Estimates for ideal, clean interfaces

| formula | method | remark | work of separation W_sep [J m⁻²] |
|---|---|---|---|
| Pm-3m YB6(110) on P6222 TaGe2(10-10) | ML-predicted r²SCAN+rVV10 | - | 3 |
| R32 Ni3Se2(01-12) on Fm-3m ErAs(100) | ML-predicted r²SCAN+rVV10 | - | 0.9 |
| P63/mmc La(0001) on P3112 V6C5(0001) | ML-predicted r²SCAN+rVV10 | - | 3.3 |
| hexagonal WB₂(0001)/L12 VRh₃(111) junction | ML-predicted r²SCAN+rVV10 | - | 5.7 |
| hexagonal Ta₅N₆(0001)/CsCl-type PrHg(100) junction | ML-predicted r²SCAN+rVV10 | - | 3 |
| cubic K₂PtCl₆(100)/wurtz-stannite AgCd₂GaS₄(100) junction | ML-predicted r²SCAN+rVV10 | - | 0.3 |
| hexagonal YB₂(101̄1)/orthorhombic HfTe₅(010) junction | ML-predicted r²SCAN+rVV10 | - | 1 |
| rock-salt LiF(100)/rhombohedral KDyS₂(101̄4) junction | ML-predicted r²SCAN+rVV10 | - | 0.5 |
| CuAu(101)/TiO2-terminated BaTiO₃(001) | ML-predicted r²SCAN+rVV10 | this method failed a lab check: a work of adhesion's change between two substrates | 1.2 |
| Co(0001)/NbC(001) | ML-predicted r²SCAN+rVV10 | this method has passed no lab check, and failed one on pairs that react | 3.1 |
| Au(111)/YVO₄(110) | ML-predicted r²SCAN+rVV10 | this method failed a lab check: a work of adhesion's change between two substrates | 0.5 |
| AgMg(110)/TiC(001) | ML-predicted r²SCAN+rVV10 | this method has passed no lab check, and failed one on pairs that react | 1.7 |
| cubic Ti₂C(100)/B2 PrMg(100) junction | ML-predicted r²SCAN+rVV10 | - | 2.1 |
| Ta(110)/KCl(110) | ML-predicted r²SCAN+rVV10 | this method failed a lab check: a work of adhesion's change between two substrates | 0.6 |
| Cmc21 Sr2Nb2O7(010) on Cmc21 BaMgF4(010) | ML-predicted r²SCAN+rVV10 | - | 1.1 |
| Pnma NiGe(101) on Cmcm NiB(111) | ML-predicted r²SCAN+rVV10 | - | 3 |
| orthorhombic Cu₃Sn(100)/bcc Li(110) junction | ML-predicted r²SCAN+rVV10 | - | 1.8 |
| L12 Ni₃Si(100)/orthorhombic HfSi₂(021) junction | ML-predicted r²SCAN+rVV10 | - | 4.5 |
| rhombohedral Ba₃Nb₂O₈(011̄2)/PbFCl-type LaSF(001) junction | ML-predicted r²SCAN+rVV10 | - | 0.9 |
| fcc Pd(110)/TaN(101̄0) (P6̄m2) junction | ML-predicted r²SCAN+rVV10 | - | 2.7 |
| monoclinic As₂Te₃(001)/stannite Ag₂ZnSnS₄(001) junction | ML-predicted r²SCAN+rVV10 | - | 0.5 |
| La(111)/LaB₆(111) | ML-predicted r²SCAN+rVV10 | this method has passed no lab check, and failed one on pairs that react | 1.9 |
| orthorhombic RuB₂(001)/antiperovskite Na₃OCl(100) junction | ML-predicted r²SCAN+rVV10 | this method failed a lab check: work of separation | 1.8 |
| cubic ZrC(100)/pyroxene-type BiGaO₃(100) junction | ML-predicted r²SCAN+rVV10 | this method failed a lab check: work of separation | 1.5 |